Machine-learning estimates, not calculations

Task: estimate the ML-predicted r2SCAN+rVV10 result for orthorhombic Ru5Si3(100) grown on trigonal BaSb2O6(10-11) (remark: this method failed a lab check: work of separation).
Answer: work of separation 2.1 J/m²

Task: estimate the ML-predicted r2SCAN+rVV10 result for Pm-3m ScPt3(100) on P63/mmc Zn(10-10).
Answer: work of separation 3.4 J/m²

Q: What does ML-predicted r2SCAN+rVV10 give for cubic Yb(110) grown on cubic NdTe(100)?
A: The work of separation is 1 J/m².

Q: What does ML-predicted r2SCAN+rVV10 give for Cr(110) on TiO2(001) (brookite structure) (remark: this method failed a lab check: a work of adhesion's change between two substrates)?
A: The work of separation is 2.2 J/m².

Task: estimate the ML-predicted r2SCAN+rVV10 result for C2/m Nb6C5(11-1) on Pm-3m NbRh3(111).
Answer: work of separation 3.8 J/m²

Task: estimate the ML-predicted r2SCAN+rVV10 result for W(111) (Im-3m) grown on tetragonal Ta2Ni(211).
Answer: work of separation 5.5 J/m²

Task: estimate the ML-predicted r2SCAN+rVV10 result for Pnma Ru2Si(001) on Cmcm Ta3N5(001) (remark: this method failed a lab check: work of separation).
Answer: work of separation 2.4 J/m²

Task: estimate the ML-predicted r2SCAN+rVV10 result for orthorhombic Cu3Ge(001) grown on rhombohedral RbTbS2(10-11) (remark: this method failed a lab check: work of separation).
Answer: work of separation 0.6 J/m²

Task: estimate the ML-predicted r2SCAN+rVV10 result for monoclinic Ga2O3(100) grown on cubic CuI(110).
Answer: work of separation 0.2 J/m²

Task: estimate the ML-predicted r2SCAN+rVV10 result for tetragonal NbTe4(100) grown on cubic BaZrO3(100) (remark: this method failed a lab check: work of separation).
Answer: work of separation 0.5 J/m²

Task: estimate the ML-predicted r2SCAN+rVV10 result for cubic Nb3Ge(100) grown on cubic BN(100) (remark: this method failed a lab check: work of separation).
Answer: work of separation 4.1 J/m²

Task: estimate the ML-predicted r2SCAN+rVV10 result for cubic SnF3(111) grown on trigonal Mg3Nb6O11(0001).
Answer: work of separation 1.8 J/m²

Task: estimate the ML-predicted r2SCAN+rVV10 result for cubic Li3Sb(110) grown on orthorhombic KO(110).
Answer: work of separation 1 J/m²

Q: What does ML-predicted r2SCAN+rVV10 give for cubic ZrC(100) grown on TiSi2(010) (Fddd)?
A: The work of separation is 2.3 J/m².

Task: estimate the ML-predicted r2SCAN+rVV10 result for orthorhombic Nb2B3(010) grown on orthorhombic SrZnO2(101) (remark: this method failed a lab check: work of separation).
Answer: work of separation 2.6 J/m²

Task: estimate the ML-predicted r2SCAN+rVV10 result for Fd-3m ZrMo2(110) on P4/mmm FePd(101).
Answer: work of separation 4 J/m²